Formula; Symmetry; Functional; Result
La2Pd3NiP4; P-4m2, no. 115; ML-r2SCAN meta-GGA; states at the Fermi level 0.334 per eV per atom
Mg2AuGaS4; P1, no. 1; ML-HSE06 hybrid DFT; estimated band gap with spin-orbit coupling 2.74 eV
K2NiF5; Pnma; ML-r2SCAN+U; largest atomic moment 1.06 μB
Y2Ga2Sn3; Cmcm, no. 63; ML-r2SCAN meta-GGA; least unscreened plasma energy over polarisations 3.13 eV
KLiThS3; Cmcm, no. 63; ML-r2SCAN meta-GGA; r2SCAN gap without the coupling 3.22 eV
ErNi2Ga3; P6/mmm, no. 191; ML-r2SCAN meta-GGA; hydrostatic bulk modulus 129 GPa
AlSbTe; Pmc21; ML-r2SCAN+rVV10 and r2SCAN; largest longitudinal d 5.2 pC/N
V2Ir; I4/mmm, no. 139; ML-r2SCAN meta-GGA; elastic constant (C12) 178 GPa
In3Ag3Si; C2/m, no. 12; ML-r2SCAN meta-GGA; resistivity times mean free path 15.6 ×10⁻¹⁶ Ω m²
BaSrGeZrO6; P2_1, no. 4; ML-r2SCAN meta-GGA; birefringence 0.012
KNbCl6; C2/c; ML-r2SCAN+SOC; conduction spin splitting coefficient α 0.0000 eV Å
Zn2CuS3 (110) surface; Cmc2_1, no. 36; ML-r2SCAN meta-GGA; tensile surface stress averaged over directions -0.08 N/m